Estimated by a model fitted to DFT

Calculations on interstitial Be next to interstitial vanadium (V, which isn't a vacancy) in C (Fd-3m) with ML-HSE06 (remark: shallow levels aren't counted) yield a (0/−) defect level below the bottom of the conduction band of 0.39 eV.
Calculations on a complex of a single H interstitial and P on the O sublattice at nearest-neighbour separation in rutile SnO2 with ML-predicted HSE06 yield an energy lowering upon pairing, P_O(+5) + H_i(+1) → P_O–H_i(+6) of -1.38 eV.
With ML-estimated HSE06, we obtain for Be on Zr's site next to F on O's site in monoclinic ZrO2 an association energy for Be_Zr(-2) + F_O(+1) → Be_Zr–F_O(-1) of 1.01 eV.
With ML-HSE06, we obtain for a single Sr atom replacing Zr and a single Zr vacancy on neighbouring sites in ZrSiO4 (I41/amd) (remark: shallow levels aren't counted) a ε(-4/-6) referenced to the valence band edge of 2.79 eV.
Calculations on a F_i interstitial beside a Cu atom occupying a Ca site in CaF2 (Fm-3m) with surrogate HSE06 (remark: shallow levels aren't counted) yield a (-2/-4) level measured from the valence band maximum of 9.29 eV.
Calculations on Cl on O's site next to interstitial Be in β-Ga2O3 with ML-predicted HSE06 yield a binding energy for Cl_O(+1) + Be_i(0) → Cl_O–Be_i(+1) of 0.05 eV.
With estimated HSE06, we obtain for Na in place of one Hf atom next to a vacant Hf site in monoclinic HfO2 (P21/c) a binding energy (positive if they attract) (between neutral defects) of 1.56 eV.
Calculations on Sn atom at an interstitial site [+4] in AlAs (zinc-blende) with ML-r2SCAN yield a migration enthalpy of 2.22 eV.
With ML-predicted r2SCAN, we obtain for Ca_Y bound to a nearest-neighbour Y vacancy [-4] in YOF (rhombohedral) an activation energy for migration of 2.86 eV.
Calculations on P in place of one Al atom paired with the O vacancy in sapphire (Al2O3) with ML-estimated HSE06 yield a binding energy of the pair in charge state +2 of 1.31 eV.
With estimated HSE06, we obtain for a vacancy of O next to interstitial F in bixbyite In2O3 a binding energy (positive if they attract) (v_O(+2) + F_i(-1) → v_O–F_i(+1)) of 1.51 eV.
Calculations on the +2 state of interstitially diffusing Zr in InP (F-43m) (zinc-blende) with ML-predicted r2SCAN yield a long-range migration barrier of 1.5 eV.
With estimated HSE06, we obtain for Ba substituting for Ti and one Li atom in an interstitial position side by side in rutile TiO2 (P42/mnm) a charge-conserving binding energy for Ba_Ti(+1) + Li_i(+1) → Ba_Ti–Li_i(+2) of 0.12 eV.
Calculations on the -3 state of B_Y bound to a nearest-neighbour Y vacancy in Y2O3 (Ia-3) (bixbyite) with ML-HSE06 yield a long-range migration barrier of 2.26 eV.
With estimated r2SCAN, we obtain for Sb in interstitial configuration in charge state +5 in SiO2 (α-quartz) a migration barrier of 1.68 eV.
With surrogate HSE06, we obtain for the Mo_La-Zn_Al pair in rhombohedral LaAlO3 a binding energy (attraction positive) for Mo_La(+3) + Zn_Al(-1) → Mo_La–Zn_Al(+2) of 0.75 eV.
With ML-HSE06, we obtain for substitutional nitrogen on the germanium sublattice next to zinc at a germanium site in germanium a charge-neutral pair binding energy of 1.72 eV.
Calculations on Ta on Ga's site next to interstitial N in wurtzite GaN with surrogate HSE06 (remark: shallow levels aren't counted) yield a transition level above valence band (+1/0) of 2.87 eV.
Calculations on one Sc atom in place of a host C atom directly beside Ge on the Si sublattice in 4H-SiC with estimated HSE06 yield a binding energy with pair and constituents neutral of 0.21 eV.
With ML-predicted HSE06, we obtain for S on the O sublattice paired with the Sn-on-Ga substitution at nearest-neighbour distance in InGaZnO4 (P2/m) (an ordered alloy) a binding energy (positive if they attract) (S_O(0) + Sn_Ga(+1) → S_O–Sn_Ga(+1)) of -0.01 eV.
With surrogate HSE06, we obtain for the N_O-Si_i complex in sinoite (Si2N2O) (remark: shallow levels aren't counted) a ε(+1/-1) referenced to the valence band edge of 4.65 eV.
With ML-estimated HSE06, we obtain for the In_Al-V_N complex in 2H-AlN a stabilization energy of the pair in In_Al(0) + v_N(-1) → In_Al–v_N(-1) of 1.53 eV.
With ML-estimated HSE06, we obtain for the Ga_As-Na_Ga pair in zinc-blende GaAs (F-43m) a binding energy (positive if they attract) (between neutral defects) of 1.44 eV.
With surrogate HSE06, we obtain for the Mn_Si-Li_i pair in β-Si3N4 a binding energy of the neutral pair of 4.14 eV.